About these data: all values are estimated by a machine-learned model of the named method and are neither calculated nor measured. Some random noise has been added.

If ML-estimated HSE06 is used for the centre in AlAs (F-43m) resulting from the capture of interstitial Ag by the V_As defect, the resulting pair stabilization energy (energy saved by combining two neutral defects into a neutral complex) is 2.84 eV.
In the case of a single Bi atom replacing Si at an interface site in the Al/Si(111) stack (remark: an idealized interface), the bulk-to-interface segregation energy from ML-estimated r2SCAN is -1.0 eV.
The ML-estimated r2SCAN result for the segregation energy (best interface site versus semiconductor bulk, negative values favour pile-up) of the Ni3Ge (Cu3Au type)/Si(111) interface with an interstitial Pd atom (remark: an idealized interface) is -1.4 eV.
The entry for a film of CoAl(110) on rock salt-type MgO(001) with an amount of C equivalent to 0.30 ML at the interface (remark: this method failed a lab check: a work of adhesion's change between two substrates) records the ML-estimated r2SCAN+rVV10 relaxed separation energy per unit area as 0.8 J/m².
For Bi on the O sublattice with Na at an interstitial site as its nearest neighbour in wurtzite ZnO, we find the ML-estimated HSE06 pair binding energy (neutral charge states, negative if unbound) to be 0.9 eV.
